Output of a DFT surrogate for known or invented materials:

Calculations on Ag2CdSiTe3S [P21/m] with ML-r2SCAN+rVV10 shifted to the HSE06 gap yield a refractive index at long wavelengths of 2.9.
Calculations on ordered CaTe$_{0.75}$S$_{0.25}$ [P2/c] with ML-r2SCAN+rVV10 shifted to the HSE06 gap yield a refractive index at long wavelengths of 2.4.
Calculations on SrBi2Se4 [Cmcm] with ML-r2SCAN+rVV10 shifted to the HSE06 gap yield a refractive index at long wavelengths of 3.6.
With ML-r2SCAN shifted to the HSE06 gap, we obtain for ZnHfGeO5 [C2/c] a refractive index at long wavelengths of 1.8.
Calculations on Li$_{2}$B$_{2}$O$_{4}$ [P2$_{1}$/c] with ML-r2SCAN shifted to the HSE06 gap yield a refractive index at long wavelengths of 1.57.
With ML-r2SCAN+rVV10 shifted to the HSE06 gap, we obtain for Rb$_{2}$IF [P4/nmm] a refractive index at long wavelengths of 1.6.
Calculations on Rb$_{2}$BiGdTe$_{4}$ [P2/m] with ML-r2SCAN+rVV10 shifted to the HSE06 gap yield a refractive index at long wavelengths of 2.8.
Calculations on K$_{3}$As$_{3}$O$_{6}$(BO$_{3}$)$_{2}$ [P$\bar{6}$2m] with ML-r2SCAN shifted to the HSE06 gap yield a refractive index at long wavelengths of 1.58.
Calculations on Mn2Fe4O3F9 [P63mc] with ML-r2SCAN+U shifted to the HSE06 gap yield a refractive index at long wavelengths of 1.7.
With ML-r2SCAN+U shifted to the HSE06 gap, we obtain for Li$_{2}$CeCoO$_{4}$ [I$\bar{4}$2m] a refractive index at long wavelengths of 2.2.
Calculations on Ni4Ta2O9 [Cc] with ML-r2SCAN+U shifted to the HSE06 gap yield a refractive index at long wavelengths of 2.1.
With ML-r2SCAN shifted to the HSE06 gap, we obtain for Na4YCu3Te3S2 [P21/c] a refractive index at long wavelengths of 2.6.
With ML-r2SCAN shifted to the HSE06 gap, we obtain for RaMoO$_{3}$(SeO$_{3}$) [P2$_{1}$/c] a refractive index at long wavelengths of 2.0.
Calculations on C16H12INO3 [P-1] with ML-r2SCAN+rVV10 shifted to the HSE06 gap yield a refractive index at long wavelengths of 1.9.
Calculations on Cs$_{2}$La$_{6}$GdClO$_{14}$ [P$\bar{1}$] with ML-r2SCAN shifted to the HSE06 gap yield a refractive index at long wavelengths of 1.9.
Calculations on LaHgInS₃ [No. 11] with ML-r2SCAN+rVV10 shifted to the HSE06 gap yield a refractive index at long wavelengths of 2.8.